Output of a DFT surrogate for materials that may not exist:

Calculations on Ta2Se3(10-1) on top of ZrSiO4(110) with ML-r2SCAN+rVV10 with HSE06 band edges (remark: this method failed a lab check) yield an electron barrier of 1.79 eV.